Machine-learning estimates, not calculations

cubic LaRu<sub>2</sub>(100)/hexagonal TiB<sub>2</sub>(10-12) junction / estimated r2SCAN+rVV10 / work of separation W<sub>sep</sub> 4.31 J/m²
tetragonal PaAs<sub>2</sub>(001)/monoclinic ZnV<sub>2</sub>O<sub>6</sub>(001) junction / estimated r2SCAN+rVV10 (remark: this method failed a lab check: work of separation) / work of separation W<sub>sep</sub> 1.23 J/m²
hexagonal LiPd(10-10)/cubic CuI(100) junction / estimated r2SCAN+rVV10 (remark: this method failed a lab check: work of separation) / work of separation W<sub>sep</sub> 0.93 J/m²
orthorhombic W<sub>2</sub>C(010)/cubic VH<sub>2</sub>(110) junction / estimated r2SCAN+rVV10 / work of separation W<sub>sep</sub> 4.17 J/m²
Zr(0001) on top of Al<sub>2</sub>O<sub>3</sub>(100) (β-gallia structure) / estimated r2SCAN+rVV10 (remark: this method failed a lab check: a work of adhesion's change between two substrates) / work of separation W<sub>sep</sub> 1.33 J/m²
hexagonal Ru(10-11)/monoclinic CuAl(10-1) junction / estimated r2SCAN+rVV10 / work of separation W<sub>sep</sub> 4.37 J/m²
Pm-3n Nb3Au(110) on Fm-3m Pt(111) / estimated r2SCAN+rVV10 / work of separation W<sub>sep</sub> 5.73 J/m²
cubic ScB<sub>12</sub>(110)/cubic YPd<sub>3</sub>(111) junction / estimated r2SCAN+rVV10 / work of separation W<sub>sep</sub> 3.47 J/m²
Pm-3m Ni3Ge(100) on P63/mmc Co(0001) / estimated r2SCAN+rVV10 / work of separation W<sub>sep</sub> 4.51 J/m²
hexagonal Ru(10-10)/cubic Sr<sub>3</sub>SnO(110) junction / estimated r2SCAN+rVV10 / work of separation W<sub>sep</sub> 2.02 J/m²
cubic LaPt<sub>2</sub>(111)/cubic SrTiO<sub>3</sub>(100) junction / estimated r2SCAN+rVV10 (remark: this method failed a lab check: work of separation) / work of separation W<sub>sep</sub> 1.94 J/m²
cubic GdSb(100)/tetragonal Na<sub>2</sub>HgO<sub>2</sub>(001) junction / estimated r2SCAN+rVV10 (remark: this method failed a lab check: work of separation) / work of separation W<sub>sep</sub> 0.88 J/m²
Nb(110) on top of TiSi<sub>2</sub>(001) (C49 structure) / estimated r2SCAN+rVV10 (remark: this method has passed no lab check, and failed one on pairs that react) / work of separation W<sub>sep</sub> 4.22 J/m²
P4/nmm CaHCl(001) on Ibam Na3AgO2(001) / estimated r2SCAN+rVV10 / work of separation W<sub>sep</sub> 0.23 J/m²
cubic ScNi<sub>2</sub>(110)/orthorhombic Y<sub>3</sub>Ge<sub>4</sub>(001) junction / estimated r2SCAN+rVV10 / work of separation W<sub>sep</sub> 3.1 J/m²
Bi(0001) on Ta-ended Ta2N(10−11) (ε-Fe2N structure) / estimated r2SCAN+rVV10 (remark: this method has passed no lab check, and failed one on pairs that react) / work of separation W<sub>sep</sub> 2.57 J/m²
cubic CoSi(110)/cubic TiPtSn(110) junction / estimated r2SCAN+rVV10 (remark: this method failed a lab check: work of separation) / work of separation W<sub>sep</sub> 3.52 J/m²
cubic Co<sub>2</sub>MnGe(110)/tetragonal Sn(101) junction / estimated r2SCAN+rVV10 / work of separation W<sub>sep</sub> 2.31 J/m²
cubic YPt<sub>3</sub>(110)/tetragonal ZnGa<sub>2</sub>Te<sub>4</sub>(100) junction / estimated r2SCAN+rVV10 (remark: this method failed a lab check: work of separation) / work of separation W<sub>sep</sub> 2.11 J/m²
P-3m1 Ta2C(0001) on I-4 BPO4(100) / estimated r2SCAN+rVV10 (remark: this method failed a lab check: work of separation) / work of separation W<sub>sep</sub> 1.03 J/m²
Fm-3m Ir(111) on P3221 SiO2(01-11) / estimated r2SCAN+rVV10 (remark: this method failed a lab check: work of separation) / work of separation W<sub>sep</sub> 1.82 J/m²
hexagonal CdBr<sub>2</sub>(0001) [4H polytype]/orthorhombic BaCO<sub>3</sub>(100) junction / estimated r2SCAN+rVV10 / work of separation W<sub>sep</sub> 0.23 J/m²
Im-3m Nb(100) on Pnma LaBO3(101) / estimated r2SCAN+rVV10 (remark: this method failed a lab check: work of separation) / work of separation W<sub>sep</sub> 1.33 J/m²
Pm-3m MgAu(111) on Fm-3m Co2FeAl(110) / estimated r2SCAN+rVV10 / work of separation W<sub>sep</sub> 2.62 J/m²
cubic ScSb(100)/cubic GaSb(100) junction / estimated r2SCAN+rVV10 (remark: this method failed a lab check: work of separation) / work of separation W<sub>sep</sub> 1.27 J/m²
Fm-3m K2S(110) on Ima2 Ca2Al2O5(010) / estimated r2SCAN+rVV10 / work of separation W<sub>sep</sub> 1.16 J/m²
Pm-3m FeNi3(111) on Fddd TiGe2(010) / estimated r2SCAN+rVV10 / work of separation W<sub>sep</sub> 3.41 J/m²
Fm-3m Co2MnSn(100) on Fm-3m NiO(100) / estimated r2SCAN+rVV10 (remark: this method failed a lab check: work of separation) / work of separation W<sub>sep</sub> 2.63 J/m²
Fd-3m ZnCr2O4(100) on Pnma SrZrO3(010) / estimated r2SCAN+rVV10 / work of separation W<sub>sep</sub> 2.29 J/m²
Amm2 BaTiO3(100) on Pm-3m SrZrO3(100) / estimated r2SCAN+rVV10 / work of separation W<sub>sep</sub> 3.13 J/m²
cubic RbI(100)/rhombohedral LaAlO<sub>3</sub>(10-14) junction / estimated r2SCAN+rVV10 / work of separation W<sub>sep</sub> 0.37 J/m²
Fm-3m Co2MnSi(110) on P42/mnm MoO2(100) / estimated r2SCAN+rVV10 / work of separation W<sub>sep</sub> 1.65 J/m²